Task: estimate the ML-r2SCAN with HSE06's shift result for Hf0.86Ba0.14O0.744N0.744 glass (remark: a learned potential made the glass; this method failed a lab check).
Answer: estimated Tauc-plot optical bandgap 3.2 eV

Q: What does ML-DFT-r2SCAN give for Ce4 Co2 Sn5 (space group No. 12)?
A: The heat of formation is -0.6 eV/atom.

Task: estimate the ML-r2SCAN+rVV10 with HSE06 band edges result for a PtSi(101) contact on MgF2(110) (remark: this method failed a lab check).
Answer: Schottky barrier to the conduction band 3.2 eV

Task: estimate the ML-DFT-PBEsol result for the (110) surface of Nb4V3Mo2C6 (space group Imma).
Answer: E_vac − EF 4.0 eV

Task: estimate the ML-DFT-r2SCAN result for a (015)-oriented surface of Cd1 Mn1 Pt1 (space group No. 44).
Answer: surface energy 1.3 J/m2

Q: What does ML-r2SCAN with hybrid band edges give for amorphous Sn0.6Zr0.4O2 on monolayer MoSe2 (remark: a learned potential made the glass; this method failed a lab check)?
A: The conduction band offset (CBO, barrier for electrons) is -0.6 eV.

Task: estimate the ML-r2SCAN+rVV10 with HSE06 band edges result for a Bi2Ir2O7(111) contact on SrZrN2(10-14) (remark: this method failed a lab check).
Answer: Schottky barrier to the conduction band 0.3 eV

Q: What does ML-DFT-PBEsol give for Ca2In6AgAu12 (space group Cmmm)?
A: The bulk resistivity at room temperature is 24 μΩ cm.

Task: estimate the ML-DFT-HSE06 result for Mg5Lu6P4O24 (space group I4122).
Answer: εs 11

Q: What does ML-RPBE give for a (131)-oriented surface of Cu1 Na1 Si2 (space group No. 63)?
A: The ΔE_H (RPBE) is -0.2 eV.

Q: What does ML-DFT-r2SCAN give for B6 Hf1 In4 O18 Ru1 (space group No. 2)?
A: The bulk modulus B0 is 180 GPa.

Q: What does ML-r2SCAN+U give for Tl2NiGeO6 (space group P21/c)?
A: The bulk modulus B0 is 180 GPa.

Task: estimate the ML-r2SCAN+rVV10 result for Rh4 Se4 Ti3 (space group No. 121).
Answer: shear modulus 46 GPa

Q: What does an ML model of a learned potential give for 60Al2O3·30.4SiO2·9.6MgO glass?
A: The ρ is 2.8 g/cm^3.

Task: estimate the ML-r2SCAN0 result for B2 Hf1 O6 Sr1 (space group No. 2).
Answer: εs 10

Q: What does ML-r2SCAN+rVV10 give for Si0.75Al0.25O1.34N0.356 glass (remark: a learned potential made the glass)?
A: The formation energy per atom (E_form) is -2.5 eV/atom.

Task: estimate the ML-DFT-HSE06 result for Mg2 N2 O2 Sr3 (space group No. 166).
Answer: electronic contribution to the dielectric constant 4.3

Q: What does ML-r2SCANh give for BaSn(BO3)2 (space group R-3) (remark: without LO-TO splitting)?
A: The top zone-centre optical mode is 1268 cm^-1.

Q: What does ML-DFT-r2SCAN give for Au3 In1 (space group No. 221)?
A: The bulk resistivity at room temperature is 9 μΩ cm.

Q: What does ML-r2SCAN, from the Fermi surface give for Ag5 Cu2 Er1 La4 Sn1 Zr2 (space group No. 63)?
A: The direction-averaged plasma frequency is 2.4 eV.

Task: estimate the ML-DFT-r2SCAN result for Al4 Pt1 Zn2 (space group No. 63).
Answer: heat of formation -0.4 eV/atom

Q: What does ML-r2SCAN with HSE06 band edges give for the ScPt3/Ge(111) metal-semiconductor junction (remark: this method failed a lab check)?
A: The Schottky barrier to the conduction band is 0.6 eV.

Task: estimate the ML-DFT-r2SCAN result for PtLa/a-Al2O3 (remark: a learned potential made the glass; this method failed a lab check).
Answer: metal gate effective work function 3.4 eV

Q: What does ML-DFT-HSE06 give for interstitial Li in Ga2O3 (space group R-3c) (remark: further charges may be stable)?
A: The (+/0) thermodynamic transition level above the valence band edge is 4.6 eV.